Surrogate-model predictions

Calculations on the 1NN complex of Be on the C sublattice with the Ge_C substitutional defect in 3C-SiC with ML-predicted HSE06 (remark: shallow levels aren't counted) yield a ε(+2/+1) above the valence band maximum of 0.22 eV.